Machine-learning estimates, not calculations

[surrogate HSE] monoclinic hafnium oxide, (Ni_Hf + V_O) complex: binding energy (positive if they attract) (Ni_Hf(0) + v_O(+2) → Ni_Hf–v_O(+2)) = 0.9 eV
[ML-r²SCAN] Al2O3 (C2/m), Ru migration by the interstitial mechanism, θ-phase, charge 0: migration barrier = 0.66 eV